# Surrogate-model predictions for real and hypothetical materials

When Ti2Pd3 on top of AlGaN2(10-10) is calculated with ML-r²SCAN with HSE06 band edges (remark: this method failed a lab check), the electron barrier is 1.39 eV.